Surrogate-model predictions

diamond cubic Si in Fd-3m, interstitial Cu next to interstitial Na by ML-estimated hybrid DFT (HSE06) -> binding energy (positive if they attract) (Cu_i(+1) + Na_i(+1) → Cu_i–Na_i(+2)) -0.23 eV
3C-SiC in F-43m, sulfur–zinc complex (SC–ZnSi) by estimated hybrid DFT (HSE06) -> binding energy (positive if they attract) (S_C(+2) + Zn_Si(-2) → S_C–Zn_Si(0)) 2.67 eV
α-Al2O3 in R-3c, Be on Al's site next to interstitial Mn by ML-hybrid DFT (HSE06) -> binding energy (positive if they attract) (Be_Al(0) + Mn_i(+3) → Be_Al–Mn_i(+3)) 2.37 eV
alpha-quartz SiO<sub>2</sub>, boron–vacancy complex (BSi–VSi) by estimated hybrid DFT (HSE06) -> binding energy (positive if they attract) (B_Si(-1) + v_Si(-3) → B_Si–v_Si(-4)) -1.23 eV